Properties predicted by machine learning for materials that may not exist (not simulated directly)

When CsZrInPbCl₁₀ (P2₁/c) is calculated with ML-r2SCAN+rVV10 shifted to the HSE06 gap, the refractive index n_c at 589 nm is 1.89.